Cs₃BaNb₂Co₄O₁₄ [No. 7]
functional: ML-r2SCAN+U
remark: without LO-TO splitting
top zone-centre optical mode: 843 1/cm

AgSbS₂ [No. 43]
functional: ML-r2SCAN+rVV10
remark: without LO-TO splitting
top zone-centre optical mode: 307 1/cm

CaSrAg2As2 [P1]
functional: ML-r2SCAN+rVV10
remark: without LO-TO splitting
top zone-centre optical mode: 213 1/cm

Ti₃Ni₄TeO₁₃ [No. 4]
functional: ML-r2SCAN+U
remark: without LO-TO splitting
top zone-centre optical mode: 784 1/cm

ZnAl₂O₄ [No. 62]
functional: ML-HSEsol
remark: without LO-TO splitting
top zone-centre optical mode: 845 1/cm

BaDy₂O₄ [No. 141]
functional: ML-HSE06
remark: without LO-TO splitting
top zone-centre optical mode: 594 1/cm

Mo2MnFeO6 [P1]
functional: ML-r2SCAN+U
remark: without LO-TO splitting
top zone-centre optical mode: 665 1/cm

Pb7As2F20 [C2/m]
functional: ML-r2SCAN+rVV10
remark: without LO-TO splitting
top zone-centre optical mode: 608 1/cm

Ba₅RhW₂NO₁₅ [No. 63]
functional: ML-r2SCAN
remark: without LO-TO splitting
top zone-centre optical mode: 1063 1/cm

PbGa₂Ca₄ [No. 166]
functional: ML-r2SCAN+rVV10
remark: without LO-TO splitting
top zone-centre optical mode: 203 1/cm

Sc₁₂Bi₃AsC₅ [No. 63]
functional: ML-r2SCAN
remark: without LO-TO splitting
top zone-centre optical mode: 601 1/cm

InSeSbAs [No. 31]
functional: ML-r2SCAN+rVV10
remark: without LO-TO splitting
top zone-centre optical mode: 215 1/cm

SrGa₂Sb₂O₇ [No. 155]
functional: ML-r2SCAN
remark: without LO-TO splitting
top zone-centre optical mode: 888 1/cm

Cs₃KCaP₁₄ [No. 1]
functional: ML-r2SCAN
remark: without LO-TO splitting
top zone-centre optical mode: 509 1/cm

Al₇Ag₅TeO₁₄ [No. 5]
functional: ML-r2SCAN
remark: without LO-TO splitting
top zone-centre optical mode: 807 1/cm

Mg₂ScAsO₆ [No. 225]
functional: ML-r2SCAN
remark: without LO-TO splitting
top zone-centre optical mode: 781 1/cm

SnZnPtO4 [Imma]
functional: ML-r2SCAN
remark: without LO-TO splitting
top zone-centre optical mode: 650 1/cm

Na₂TiN₂ [No. 164]
functional: ML-r2SCAN
remark: without LO-TO splitting
top zone-centre optical mode: 673 1/cm

In2WO5 [P21/c]
functional: ML-r2SCAN
remark: without LO-TO splitting
top zone-centre optical mode: 861 1/cm

NbFeAl [No. 62]
functional: ML-r2SCAN
remark: without LO-TO splitting
top zone-centre optical mode: 390 1/cm

Np₂O₂BrCl [No. 99]
functional: ML-r2SCAN
remark: without LO-TO splitting
top zone-centre optical mode: 454 1/cm

Sc₄Zn₄Ag₄Te₃Se₉ [No. 160]
functional: ML-HSEsol
remark: without LO-TO splitting
top zone-centre optical mode: 296 1/cm

BiNO4 [P21/m]
functional: ML-r2SCAN+rVV10
remark: without LO-TO splitting
top zone-centre optical mode: 1363 1/cm

TeSe₂Cl₉ [No. 1]
functional: ML-r2SCAN+U+rVV10
remark: without LO-TO splitting
top zone-centre optical mode: 374 1/cm

Al12In8Sb5As15 [Pm]
functional: ML-r2SCANh
remark: without LO-TO splitting
top zone-centre optical mode: 376 1/cm

KNaIn2Se4 [I41/acd]
functional: ML-r2SCAN+rVV10
remark: without LO-TO splitting
top zone-centre optical mode: 245 1/cm

Fe₃CoNi₄B₄ [No. 39]
functional: ML-r2SCAN
remark: without LO-TO splitting
top zone-centre optical mode: 649 1/cm

Ag₂BiSr₆ [No. 31]
functional: ML-r2SCAN
remark: without LO-TO splitting
top zone-centre optical mode: 128 1/cm

ScAuSi [No. 187]
functional: ML-r2SCAN
remark: without LO-TO splitting
top zone-centre optical mode: 330 1/cm

Sr2InAlO5 [Cmc21]
functional: ML-r2SCAN
remark: without LO-TO splitting
top zone-centre optical mode: 773 1/cm

PtAl₅O₈ [No. 216]
functional: ML-r2SCAN+U
remark: without LO-TO splitting
top zone-centre optical mode: 813 1/cm

Rb₂K₅Au₃O₂ [No. 139]
functional: ML-r2SCAN
remark: without LO-TO splitting
top zone-centre optical mode: 366 1/cm